Calculated results with some random noise added

1. monoclinic HfO2 [P21/c], Ba on Hf's site next to Nb on Hf's site: approximate HSE06 (remark: the host may rearrange around Ba_Hf–Nb_Hf(+2); a lower state of Ba_Hf–Nb_Hf(+2) may be missing; the host may rearrange around Ba_Hf–Nb_Hf(+1)) transition level above valence band (+2/+1) 0.59 eV